These calculated values have been blurred a little, so none is exact.

Applied to the As-P pair (As<sub>C</sub>–P<sub>C</sub>) in cubic C (No. 227) (remark: As_C–P_C(0) has rearranged away from the named sites; the host may rearrange around As_C–P_C(0)), approximate HSE06 gives the metastable donor ionization energy (0/+) as 2.46 eV.
For the metastable (+/2+) CTL below the CBM for the Ga-vacancy pair (Ga<sub>Cd</sub>–Va<sub>Te</sub>) in zincblende CdTe (No. 216), the approximate HSE06 value is 1.28 eV.
Question: For the Hf-H pair (Hf<sub>Al</sub>–H<sub>i</sub>) in w-AlN, what is the metastable donor ionization energy (0/+) in approximate HSE06? Answer: about 3.96 eV.
The approximate HSE06 prediction for the metastable (2−/−) CTL below the CBM of the Al-Al pair (Al<sub>Hf</sub>–Al<sub>Hf</sub>) in monoclinic ordered Hf<sub>0.5</sub>Zr<sub>0.5</sub>O<sub>2</sub> (No. 7, an ordered alloy) is 4.28 eV.
Checked the approximate HSE06 metastable (−/0) CTL below the CBM for As on Si's site next to P on Si's site in alpha-quartz SiO2 (P3221) (remark: the host may rearrange around As_Si–P_Si(0)) and got 0.21 eV.
In this work, the metastable (−/0) CTL below the CBM for S on O's site next to interstitial N in monoclinic HfO2 (P21/c) (remark: S_O–N_i(0) can rearrange into a lower defect; S_O–N_i(-1) can rearrange into a lower defect; S_O–N_i can rearrange into a lower defect; a level of S_O–N_i may be missing) at the approximate HSE06 level is 3.2 eV.
Property: metastable (+/2+) CTL below the CBM; system: the B-H pair (B<sub>Be</sub>–H<sub>i</sub>) in alpha-BeO; approximate HSE06 value: about 4.1 eV.
For the metastable (+/2+) CTL below the CBM for the P-H pair (P<sub>Si</sub>–H<sub>i</sub>) in sinoite (Si<sub>2</sub>N<sub>2</sub>O) (remark: P_Si–H_i(+2) is lower with its parts further apart), the approximate HSE06 value is 2.84 eV.
We consider Mg on Zn's site next to a vacancy of O in wurtzite ZnO (P63mc), for which the approximate HSE06 metastable donor ionization energy (0/+) is 1.39 eV.
The metastable donor ionization energy (0/+) obtained with approximate HSE06 for the F-Hf pair (F<sub>O</sub>–Hf<sub>Si</sub>) in quartz (SiO<sub>2</sub>) (No. 154) is 1.58 eV.
Next is the Re-H pair (Re<sub>Mo</sub>–H<sub>i</sub>) in 2H-MoS<sub>2</sub> (No. 194), where approximate HSE06 puts the metastable donor ionization energy (0/+) at 0.8 eV.
